formula & symmetry & system & theory & ionization potential [eV] \\
\hline
FeGaF5 & Immm & (110) surface, from the bulk band edges & ML-DFT-HSE06 & 7.1 \\
Li$_2$Cu$_2$SeO$_6$(110) surface & C2/m & from the bulk band edges & ML-DFT-HSE06 & 7.1 \\